## monoclinic CrTaS$_4$ [P2/c, #13]
ML-r2SCAN+U results
electron DOS mass m$_{de}$: 1.64 m0